ML-r²SCAN+rVV10 predicts that melt-quenched amorphous B₃₉Ni₃₃Si₂₈ (density 2.343 g/cm³) (remark: a learned potential made the glass) has a formation energy of 0.10 eV/atom.